Machine-learning estimates, not calculations

surrogate r2SCAN+rVV10 gives tetragonal NbAs(001) on hexagonal Pm(0001) a work of separation of 3.24 J/m².